Machine-learning estimates, not calculations

Task: estimate the estimated HSE06 result for tin in place of one aluminum atom next to titanium replacing an aluminum atom in 2H-AlN (remark: shallow levels aren't counted).
Answer: thermodynamic charge transition level (+2/+1) from the valence band 2.94 eV